Approximate values from a learned model (not simulated directly).

- tetragonal CoSn2(110)/tetragonal MoSi2(101): ML-r²SCAN+rVV10 (remark: this method failed a lab check) work per unit area to separate the interface into two free surfaces 2.3 J/m2
- interface of Cd0.9375Mg0.0625S0.875Te0.125 with Zn0.1875Cd0.8125S0.375Se0.625, (001) orientation, at the in-plane lattice constant of ZnS0.125Te0.875: ML-HSE06 + spin-orbit coupling (remark: this method failed a lab check) valence band offset of Cd0.9375Mg0.0625S0.875Te0.125 with respect to Zn0.1875Cd0.8125S0.375Se0.625 0.0 eV